a-CoTaSiP (atomic ratio Co:Ta:Si:P = 81:9:3:7) was studied in ML-DFT (r2SCAN) (remark: a learned potential made the glass; the modulus is about 15% above a fully relaxed glass's), where its Young's modulus equals 166 GPa. A dilute Mn dopant in Bi (R-3m, #166) was studied in ML-r2SCAN+rVV10, where its heat of solution from its element equals 1.04 eV. The (100) facet of Ir2Al3Si (Pmma, #51) was studied in ML-DFT (r2SCAN), where its work function equals 4.59 eV. Cl on O's site in Sr2Pt3O8 (R-3m) was studied in ML-r2SCAN with HSE06 band edges (remark: further charges may be stable), where its transition level above valence band (+1/0) equals 1.16 eV. double-layer Nb2Te6I was studied in ML-r2SCAN+rVV10 (remark: this method failed a lab check), where its work of separation equals 0.309 J/m². Within ML-r2SCAN+rVV10, 1L-PbI2 contacted by TiS2 is found to have a unrelaxed work of separation of 0.20 J/m². A single Pd ↔ Ca site swap in CaPd2As2 (I4/mmm, #139) (charge: 0) was studied in ML-DFT (r2SCAN), where its energy to exchange two nearby atoms equals 2.99 eV. HgZn8Cu3(PO4)8 (P-1, #2) was studied in ML-r2SCANh, where its estimated band gap equals 3.09 eV.